Estimates for ideal, clean interfaces

## cubic LaMg2(111) on tetragonal NbPd3(112)
ML-estimated r²SCAN+rVV10 results
ideal work of separation (W_sep): 2.87 J/m²

## cubic FeRh(111) on orthorhombic PdGe(011)
ML-estimated r²SCAN+rVV10 results
ideal work of separation (W_sep): 2.88 J/m²

## R32 Ni3S2(01-12) on Pm-3m LaSn3(110)
ML-estimated r²SCAN+rVV10 results
ideal work of separation (W_sep): 2.53 J/m²

## P6322 Ni3N(0001) on P-3m1 Ag2BaS2(0001)
ML-estimated r²SCAN+rVV10 results
remark: this method failed a lab check: work of separation
ideal work of separation (W_sep): 1.58 J/m²

## hexagonal NiSb(10-10) on trigonal Co2AlSi2(0001)
ML-estimated r²SCAN+rVV10 results
ideal work of separation (W_sep): 1.45 J/m²

## Pm-3n Nb3Au(100) on Pm-3m NdCd(110)
ML-estimated r²SCAN+rVV10 results
ideal work of separation (W_sep): 2.79 J/m²

## C15 ZrW2(100) on tetragonal CoPt(001)
ML-estimated r²SCAN+rVV10 results
ideal work of separation (W_sep): 5.64 J/m²

## orthorhombic ZrGe2(010) on tetragonal BaSrTi2O6(110) [perovskite (100)]
ML-estimated r²SCAN+rVV10 results
remark: this method failed a lab check: work of separation
ideal work of separation (W_sep): 2.73 J/m²

## tetragonal CoPt(100) on fcc Al(111)
ML-estimated r²SCAN+rVV10 results
ideal work of separation (W_sep): 4.43 J/m²

## cubic CsPbCl3(110) on cubic Ge(110)
ML-estimated r²SCAN+rVV10 results
ideal work of separation (W_sep): 0.52 J/m²

## hexagonal Tm(0001) on rhombohedral CaCN2(11-20)
ML-estimated r²SCAN+rVV10 results
remark: this method failed a lab check: work of separation
ideal work of separation (W_sep): 1.37 J/m²

## orthorhombic Pd7Se4(010) on rock-salt KI(100)
ML-estimated r²SCAN+rVV10 results
remark: this method failed a lab check: work of separation
ideal work of separation (W_sep): 0.56 J/m²

## Im-3m Ir3Ge7(110) on C2/m BaBiO3(111)
ML-estimated r²SCAN+rVV10 results
remark: this method failed a lab check: work of separation
ideal work of separation (W_sep): 2.14 J/m²

## Fd-3m Ca2Ta2O7(100) on Fdd2 Ag2O3(010)
ML-estimated r²SCAN+rVV10 results
ideal work of separation (W_sep): 1.41 J/m²

## P4/mmm TiAl(101) on P63/mcm Hf5Al3N(10-10)
ML-estimated r²SCAN+rVV10 results
ideal work of separation (W_sep): 3.12 J/m²

## orthorhombic PtGe2(101) on tetragonal NbPd3(112)
ML-estimated r²SCAN+rVV10 results
ideal work of separation (W_sep): 2.92 J/m²

## pyroxene-type BiGaO3(100) on TiO2(101) (I4_1/amd)
ML-estimated r²SCAN+rVV10 results
ideal work of separation (W_sep): 1.15 J/m²

## cubic CrN(100) on orthorhombic Ba3P4(110)
ML-estimated r²SCAN+rVV10 results
ideal work of separation (W_sep): 1.03 J/m²

## hexagonal AuSn(10-10) on cubic YSb(100)
ML-estimated r²SCAN+rVV10 results
ideal work of separation (W_sep): 0.9 J/m²

## 1T-PdTe2(0001) on hexagonal SrPd5(10-10)
ML-estimated r²SCAN+rVV10 results
ideal work of separation (W_sep): 2.19 J/m²

## Pm-3m HoTl(100) on P21/m V2O5(001)
ML-estimated r²SCAN+rVV10 results
remark: this method failed a lab check: work of separation
ideal work of separation (W_sep): 4.61 J/m²

## Fm-3m ThN(100) on P42/ncm AuI(001)
ML-estimated r²SCAN+rVV10 results
remark: this method failed a lab check: work of separation
ideal work of separation (W_sep): 1.08 J/m²

## Fm-3m Ag(100) on Fd-3m LaRu2(111)
ML-estimated r²SCAN+rVV10 results
ideal work of separation (W_sep): 1.94 J/m²

## Rh(111) on MoO2(100) (tugarinovite structure)
ML-estimated r²SCAN+rVV10 results
remark: this method has passed no lab check, and failed one on pairs that react
separation work: 2.14 J/m²